A fitted model's guesses.

ML-r2SCAN+rVV10 run on Bi₄Ir₃S₃O₅F₅ in Cc finished: hole effective mass m_p* = 1.54 mₑ